Surrogate-model predictions for possibly hypothetical materials.

Compound  Space group  Method  Hyperbolic bandwidth [eV]
AlCu<sub>2</sub>Ge<sub>2</sub>Pd  P-3m1, no. 164  ML-r2SCAN  0.000
Ba<sub>4</sub>Al<sub>7</sub>ZnRh<sub>12</sub>  P2<sub>1</sub>, no. 4  ML-r2SCAN  0.000
Ca<sub>2</sub>Pt<sub>4</sub>Zn<sub>3</sub>Ge  P-4m2, no. 115  ML-r2SCAN  0.000
NiPt<sub>5</sub>Sb  P4/mmm, no. 123  ML-r2SCAN  0.000
Y<sub>4</sub>GaS<sub>3</sub>  Cmmm, no. 65  ML-r²SCAN+rVV10  0.000
BaLaSi<sub>3</sub>  I4mm, no. 107  ML-r2SCAN  0.000
HfCa<sub>4</sub>C<sub>3</sub>  I4/mmm, no. 139  ML-r2SCAN  0.000
YMg3Sn4Pt3Rh2  P6/mmm  ML-r2SCAN  0.000
La<sub>3</sub>MgSc<sub>8</sub>  R3m, no. 160  ML-r2SCAN  0.000
Fe<sub>2</sub>SiB  P6<sub>3</sub>/mmc, no. 194  ML-r2SCAN  0.000
NaCa<sub>3</sub>Zr<sub>4</sub>N<sub>8</sub>  R-3m, no. 166  ML-r2SCAN  0.000
K<sub>2</sub>Pd<sub>2</sub>Sn  P-3m1, no. 164  ML-r2SCAN  0.551